At the ML-r2SCAN+rVV10 with HSE06 band edges level, MgF2(110) deposited on cubic ZrO2(111) shows a VBO (MgF2 relative to ZrO2) of -2.9 eV.